formula	method	remark	formation energy [eV/atom]
a-Co–Zr–B (82 at.% Co, 4 at.% Zr and 14 at.% B)	ML-r²SCAN	a learned potential made the glass	0.03
non-crystalline SiAlPMgOx (Si:Al:P:Mg = 51:28:12:9)	ML-r2SCAN+rVV10	a learned potential made the glass	-2.95
non-crystalline CaZrOx (Ca:Zr = 72:28)	ML-r2SCAN+rVV10	a learned potential made the glass	-3.30
amorphous Ge54Mo31Hf15	ML-r²SCAN	a learned potential made the glass	-0.04
amorphous As14Ge3Se65Te18	ML-r2SCAN+rVV10	a learned potential made the glass	0.03
non-crystalline Hf–Ge–S (56 at.% Hf, 23 at.% Ge and 21 at.% S)	ML-r2SCAN+rVV10	a learned potential made the glass	-0.85
non-crystalline YSiTiOx (Y:Si:Ti = 44:33:23)	ML-r2SCAN+rVV10	a learned potential made the glass	-3.47
non-crystalline TiHfTaOx (Ti:Hf:Ta = 69:17:14)	ML-r2SCAN+rVV10	a learned potential made the glass	-3.33
a-Ni–La–Fe (62 at.% Ni, 33 at.% La and 5 at.% Fe)	ML-r²SCAN	a learned potential made the glass	-0.20
amorphous Ge37Te34Se15S14	ML-r2SCAN+rVV10	a learned potential made the glass	-0.06
non-crystalline C:H (52 at.% H, density 1.716 g/cm³)	ML-r2SCAN+rVV10	a learned potential made the glass	0.07
non-crystalline SnGeInTaOx (Sn:Ge:In:Ta = 48:30:16:6)	ML-r2SCAN+rVV10	a learned potential made the glass	-1.81
non-crystalline tantalum hafnium oxide (Hf/(Ta+Hf) = 0.19)	ML-r2SCAN+rVV10	a learned potential made the glass	-3.15
non-crystalline ZrTaOx (Zr:Ta = 56:44)	ML-r2SCAN+rVV10	a learned potential made the glass	-3.37
non-crystalline lanthanum aluminum yttrium oxide (La0.76Al0.15Y0.09O1.5)	ML-r2SCAN+rVV10	a learned potential made the glass	-3.64
non-crystalline TiHfNbOx (Ti:Hf:Nb = 60:33:7)	ML-r2SCAN+rVV10	a learned potential made the glass	-3.41